The (010) surface of Sr2In2Bi3 (space group C2/m) was studied in ML-r²SCAN+rVV10, where its surface energy equals 0.6 J/m².
Within ML-r2SCAN, In2La3Sr (space group Pmm2) is found to have a plasma frequency of 1.9 eV.